Estimates from a network trained on simulations for real and hypothetical materials:

[ML-r2SCAN+rVV10] R-3c LaAlO3(11-20) on C2/m Ga4GeO8(001) (remark: this method failed a lab check): work of separation per unit area = 2.08 J/m2
[ML-r2SCAN+rVV10] film of Ti3Al(10-10) on ZrSiO4(110) (remark: this method failed a lab check): work of separation per unit area = 2.12 J/m2
[ML-r2SCAN+rVV10] film of AlInN2(100) [wurtzite (11-20)] on CrB4(101) (remark: this method failed a lab check): work of separation per unit area = 2.71 J/m2
[ML-r2SCAN+rVV10] film of InGaN2(010) [wurtzite (10-10)] on Nd(0001) (remark: this method failed a lab check): work of separation per unit area = 3.07 J/m2
[ML-r2SCAN+rVV10] film of Nd2O2Te(103) on GdVO4(110) (remark: this method failed a lab check): work of separation per unit area = 1.01 J/m2
[ML-r2SCAN+rVV10] film of SrGa4(112) on PbS(110) (remark: this method failed a lab check): work of separation per unit area = 0.88 J/m2
[ML-r2SCAN+rVV10] film of NbRu(101) on PtTe2(0001) (remark: this method failed a lab check): work of separation per unit area = 1.94 J/m2
[ML-r2SCAN+rVV10] film of SrN6(011) on ZnO(11-20) (remark: this method failed a lab check): work of separation per unit area = 0.68 J/m2
[ML-r2SCAN+rVV10] film of Sr4P2O(101) on MgSiN2(010) (remark: this method failed a lab check): work of separation per unit area = 1.34 J/m2
[ML-r2SCAN+rVV10] film of SrIn2P2(0001) on ZnSe(110) (remark: this method failed a lab check): work of separation per unit area = 1.00 J/m2
[ML-r2SCAN+rVV10] film of Ga(100) on LaPt2(111) (remark: this method failed a lab check): work of separation per unit area = 2.68 J/m2
[ML-r2SCAN+rVV10] R-3c TeO3(11-20) on I4mm Pb2ZrTiO6(100) [perovskite (110)] (remark: this method failed a lab check): work of separation per unit area = 2.80 J/m2
[ML-r2SCAN+rVV10] film of CeO2(111) on tetragonal HfO2(101) (remark: this method failed a lab check): work of separation per unit area = 2.52 J/m2
[ML-r2SCAN+rVV10] Fm-3m TbAs(100) on P63/mmc SrAgP(10-12) (remark: this method failed a lab check): work of separation per unit area = 1.06 J/m2
[ML-r2SCAN+rVV10] film of PbS(110) on NaBiO3(0001) (remark: this method failed a lab check): work of separation per unit area = 0.63 J/m2
[ML-r2SCAN+rVV10] film of HfMo2(100) on V2GaC(0001) (remark: this method failed a lab check): work of separation per unit area = 4.84 J/m2
[ML-r2SCAN+rVV10] R-3c Al2O3(01-12) on Pbcn V2C(111), fit 4 (remark: this method failed a lab check): work of separation per unit area = 2.40 J/m2
[ML-r2SCAN+rVV10] film of MgTiO3(01-12) on cubic CdSe(110) (remark: this method failed a lab check): work of separation per unit area = 0.50 J/m2
[ML-r2SCAN+rVV10] film of ZnWO4(010) on CaZn2Sb2(10-11) [P-3m1] (remark: this method failed a lab check): work of separation per unit area = 0.60 J/m2
[ML-r2SCAN+rVV10] film of NiB(110) on Sr3SiO5(110) (remark: this method failed a lab check): work of separation per unit area = 1.38 J/m2
[ML-r2SCAN+rVV10] Pm-3n W(100) on P63/mmc MoS2(0001) (remark: this method failed a lab check): work of separation per unit area = 1.72 J/m2
[ML-r2SCAN+rVV10] Fd-3m LuRh2(111) on Pm-3m SrTiO3(110) (remark: this method failed a lab check): work of separation per unit area = 2.43 J/m2
[ML-r2SCAN+rVV10] film of PbS(100) on AgScO2(0001) (remark: this method failed a lab check): work of separation per unit area = 1.37 J/m2
[ML-r2SCAN+rVV10] F-43m ZnSe(100) on I4/mcm KN3(112) (remark: this method failed a lab check): work of separation per unit area = 0.54 J/m2